Machine-learning estimates for known or invented materials.

Ti2W2Zr (space group Pm) was studied in ML-DFT (r2SCAN), where its rigidity modulus equals 53 GPa.
Within ML-DFT (r2SCAN), CaO6PbTi2 (space group Pmc21) is found to have a compression modulus of 132 GPa.
K5Au(CN)4 (space group R3m) was studied in ML-r2SCAN+rVV10, where its formation energy equals -0.4 eV atom⁻¹.
CrLaO9Sr2Ti2 (space group Cm) was studied in ML-r2SCAN+U, where its compression modulus equals 182 GPa.
Na6Se4O10·4H2O (space group P-1) was studied in ML-DFT (r2SCAN), where its compression modulus equals 28 GPa.
Nb3Ga2 on top of Si(100), with interfacial F was studied in ML-DFT (r2SCAN), where its specific interfacial energy equals 0.2 J/m2.
F6Ni2Rb (space group Fd-3m) was studied in ML-r2SCAN+rVV10, where its compression modulus equals 72 GPa.
Within ML-r2SCAN+rVV10, Li6NbSb2 (space group P-3c1) is found to have a formation energy of -0.4 eV atom⁻¹.
A (001)-oriented surface of B4SiV3 (space group Pmmm) was studied in ML-DFT (r2SCAN), where its WF equals 4.9 eV.
the In0.3125Al0.6875As0.3125P0.6875–In0.125Al0.875As0.25P0.75 heterointerface, pseudomorphic on In0.25Al0.75As(001) was studied in ML-HSE06 + spin-orbit coupling (remark: this method failed a lab check), where its conduction band discontinuity ΔEc (positive if higher in In0.125Al0.875As0.25P0.75) equals -0.2 eV.
S3Sc2 (space group R-3) was studied in ML-r2SCAN+rVV10, where its rigidity modulus equals 41 GPa.
AgBiCl2S (space group Cmcm) was studied in ML-hybrid DFT (HSE06), where its predicted energy gap equals 2.0 eV.